# Neural-network predictions for known or invented materials

crystal & symmetry & system & theory & remark & result \\
\hline
HgCa3F8 & Pbam, no. 55 & - & ML-DFT-HSE06 & - & electronic permittivity 2.32 \\
InNbC2 & P63/mmc, no. 194 & (10-11) facet & ML-DFT-r2SCAN & - & surface energy 1.01 J/m² \\
PbHgP14 & Pnma, no. 62 & S_i, in the growth that favours it most & ML-r2SCAN with HSE06 band edges & further charges may be stable & formation energy with Fermi level in mid gap 1.12 eV \\
C15H13ClNb2O2S & P-1, no. 2 & v_H & ML-r2SCAN+rVV10 with HSE06 band edges & further charges may be stable & transition level above valence band (0/-1) 2.66 eV \\
amorphous Y39Hf31Zr30 oxynitride with 70% N & - & - & ML-r2SCAN+rVV10 & a learned potential made the glass & density 6.69 g/cm³ \\
Mg3ZnSe4 & P-43m & Na on Mg's site & ML-DD-RSH-CAM & further charges may be stable & transition level above valence band (0/-1) 1.29 eV \\
rhombohedral KNdTe2(10-14)/cubic Li2Se(111) interface & - & - & ML-r2SCAN+rVV10 with HSE06 band edges & 4f levels left out & valence offset (film less substrate) 0.81 eV \\
ScSi3Au4S9 & P-31m & (10-12) surface, from the bulk band edges & ML-r2SCAN+rVV10 & - & ionization potential 6.03 eV \\
Mn7O13 & P-1, no. 2 & (103) facet & ML-RPBE & - & adsorption energy of H by RPBE -1.38 eV \\
RuFeSi & P-62m, no. 189 & (30-32) facet & ML-DFT-r2SCAN & - & work function 4.58 eV \\
Zn3CuNi12 & P4/mmm, no. 123 & - & ML-DFT-r2SCAN & - & plasma frequency 4.98 eV \\
interface between Y5Ge3 and InGaAs2(110) & - & - & ML-DFT-r2SCAN & - & interface energy -0.99 J/m² \\
SrSi4O9 & Ima2, no. 46 & - & ML-DFT-r2SCAN & - & formation energy -3.07 eV per atom \\
CuMgCaSbP & C2/m, no. 12 & v_Ca^0, Ca-rich & ML-DFT-r2SCAN & - & formation energy 3.76 eV \\
InMgRbBr6 & P-31c, no. 163 & - & ML-DFT-r2SCAN & - & electronic permittivity by r2SCAN 3.00 \\
In0.25Al0.375Ga0.375As/Ga0.0625Al0.9375As heterojunction (substrate: GaAs0.625Sb0.375(001)) & - & - & ML-HSE06 + SOC & this method failed a lab check & hole barrier from the first layer into the second 0.25 eV \\
Zn4Te3Se & P-43m & N on Te's site & ML-DFT-HSE06 & further charges may be stable & transition level above valence band (0/-1) 0.08 eV \\
Zn(0001) on SnO(001) (litharge structure) & - & - & ML-r2SCAN+rVV10 & this method failed a lab check & work of separation 0.51 J/m² \\
BaSiTeO6 & P-31c & at 300 K & ML-DFT-r2SCAN & - & isotopically pure lattice thermal conductivity 8.6 W/(m K) \\
elemental tin (Sn) & Fd-3m, no. 227 & Zn in dilute solid solution & ML-DFT-r2SCAN & - & heat of solution from its element 0.50 eV \\
RuYBa3O6 & R-3c, no. 167 & (01-12) facet & ML-DFT-r2SCAN & - & surface energy 1.02 J/m² \\
melt-quenched amorphous Al-Se-Ca-Sn (30 at.% Se, 28 at.% Ca and 11 at.% Sn, balance Al) & - & - & ML-r2SCAN with HSE06's shift & a learned potential made the glass; this method failed a lab check & predicted Tauc gap 1.99 eV \\
rhombohedral NiS(11-20)/cubic InP(100), lattice match 2 & - & - & ML-r2SCAN+rVV10 & this method failed a lab check & work of separation 1.40 J/m² \\
cubic RuAl(110)/rhombohedral RbSmSe2(0001) & - & - & ML-r2SCAN+rVV10 with HSE06 band edges & this method failed a lab check; 4f levels left out & electron barrier 2.49 eV \\
face-centered cubic palladium & - & P in dilute solid solution & ML-DFT-r2SCAN & - & heat of solution from its element -0.94 eV \\
I4/mmm MoSi2(001) on R3m InSe(0001) & - & - & ML-r2SCAN+rVV10 with HSE06 band edges & this method failed a lab check & electron barrier -0.04 eV \\
Ga3BAs4O15 & P1 & - & ML-DFT-HSE06 & - & predicted band gap 5.04 eV \\
Ca4Gd4Po8H6Ir & Fm-3m, no. 225 & - & ML-DFT-HSE06 & - & electronic permittivity 9.5 \\
amorphous SiO2–HfO2 dielectric stack incorporating a layer of Ti–B–O with cation fractions of 75% Ti and 25% B & - & - & ML-DFT-r2SCAN & a learned potential made the glass; this method failed a lab check; the HfO2 is largely crystalline & threshold shift -0.097 V \\
Cl3CuC & Pnma, no. 62 & - & ML-DFT-r2SCAN & - & formation energy -0.40 eV per atom \\
Ca2Al5F19 & P-1 & interstitial Al & ML-DD-RSH-CAM & further charges may be stable & transition level above valence band (+1/0) 8.97 eV \\
MgLi2SbP2 & P1, no. 1 & at 300 K & ML-DFT-r2SCAN & - & isotopically pure lattice thermal conductivity 2.67 W/(m K) \\